Estimates for ideal, clean interfaces

| Compound | Functional | Remark | Work of separation [J m⁻²] |
|---|---|---|---|
| HfTe3(001)/NbP(001) stack | ML-predicted r2SCAN+rVV10 | - | 2.5 |
| film of Ca(111) on RhSi(001) (FeSi structure) | ML-predicted r2SCAN+rVV10 | this method has passed no lab check, and failed one on pairs that react | 2.6 |
| I41/amd Mo2N(001) on I4/m Hf5Te4(110) | ML-predicted r2SCAN+rVV10 | - | 1.8 |
| ScNiBi(110)/InAs(110) stack | ML-predicted r2SCAN+rVV10 | - | 1.9 |
| hexagonal Co(0001)/Zn2V2O7(110) stack | ML-predicted r2SCAN+rVV10 | this method failed a lab check: work of separation | 1.5 |
| Cu(100)/Co2Si(101) stack | ML-predicted r2SCAN+rVV10 | - | 3.6 |
| film of Ba(110) on BiOCl(001) (matlockite structure) | ML-predicted r2SCAN+rVV10 | this method failed a lab check: a work of adhesion's change between two substrates | 0.9 |
| film of W(110) on VC(110) (rock salt structure) | ML-predicted r2SCAN+rVV10 | this method has passed no lab check, and failed one on pairs that react | 5.7 |